Compound; Functional; Remark; Vt shift [V]
amorphous SiO2/HfO2 with an oxide layer of 75% Zr and 25% Ce; ML-DFT (r2SCAN); "a learned potential made the glass; this method failed a lab check; the HfO2 is largely crystalline"; -0.294
amorphous SiO2/HfO2 interface modified by an oxide layer of 75 at.% La and 25 at.% Ti on a cation basis; ML-DFT (r2SCAN); "a learned potential made the glass; this method failed a lab check; the HfO2 is largely crystalline"; -0.496
amorphous SiO2/HfO2 interface modified by an oxide layer of 75 at.% Ge and 25 at.% Eu on a cation basis; ML-DFT (r2SCAN); "a learned potential made the glass; this method failed a lab check; the HfO2 is largely crystalline"; -0.176
amorphous SiO2/HfO2 interface modified by an oxide layer of 75 at.% Sc and 25 at.% Cs on a cation basis; ML-DFT (r2SCAN); "a learned potential made the glass; this method failed a lab check; the HfO2 is largely crystalline"; -0.625
amorphous SiO2/HfO2 interface modified by an oxide layer of 75 at.% Tb and 25 at.% Be on a cation basis; ML-DFT (r2SCAN); "a learned potential made the glass; this method failed a lab check; the HfO2 is largely crystalline"; -0.330
amorphous SiO2/HfO2 with an oxide layer of Zr; ML-DFT (r2SCAN); "a learned potential made the glass; this method failed a lab check; the HfO2 is largely crystalline"; -0.091
amorphous SiO2/HfO2 with a mixed-oxide dipole layer (50% Ra, 50% Zn, 3.6×10¹⁴ cations/cm²); ML-DFT (r2SCAN); "a learned potential made the glass; this method failed a lab check; the HfO2 is largely crystalline"; -0.876
amorphous SiO2/HfO2 interface modified by an oxide layer of 75 at.% Rb and 25 at.% Ac on a cation basis; ML-DFT (r2SCAN); "a learned potential made the glass; this method failed a lab check; the HfO2 is largely crystalline"; -1.819
amorphous SiO2/HfO2 interface modified by an oxide layer of 75 at.% Cs and 25 at.% Nb on a cation basis; ML-DFT (r2SCAN); "a learned potential made the glass; this method failed a lab check; the HfO2 is largely crystalline"; -1.732
amorphous SiO2/HfO2 interface modified by an oxide layer of 75 at.% V and 25 at.% Ce on a cation basis; ML-DFT (r2SCAN); "a learned potential made the glass; this method failed a lab check; the HfO2 is largely crystalline"; -0.356
amorphous SiO2/HfO2 interface modified by an oxide layer of 50 at.% Ac and 50 at.% P on a cation basis; ML-DFT (r2SCAN); "a learned potential made the glass; this method failed a lab check; the HfO2 is largely crystalline"; -0.501
amorphous SiO2/HfO2 interface modified by an oxide layer of 50 at.% Sc and 50 at.% Mg on a cation basis; ML-DFT (r2SCAN); "a learned potential made the glass; this method failed a lab check; the HfO2 is largely crystalline"; -0.258
amorphous SiO2/HfO2 interface modified by an oxide layer of 75 at.% Ra and 25 at.% In on a cation basis; ML-DFT (r2SCAN); "a learned potential made the glass; this method failed a lab check; the HfO2 is largely crystalline"; -1.015
amorphous SiO2/HfO2 interface modified by an oxide layer of 50 at.% Ac and 50 at.% Nb on a cation basis; ML-DFT (r2SCAN); "a learned potential made the glass; this method failed a lab check; the HfO2 is largely crystalline"; -0.388
amorphous SiO2/HfO2 interface modified by an oxide layer of 75 at.% Ga and 25 at.% Sc on a cation basis; ML-DFT (r2SCAN); "a learned potential made the glass; this method failed a lab check; the HfO2 is largely crystalline"; 0.048
amorphous SiO2/HfO2 with an oxide layer of 75% Dy and 25% Ti; ML-DFT (r2SCAN); "a learned potential made the glass; this method failed a lab check; the HfO2 is largely crystalline"; -0.279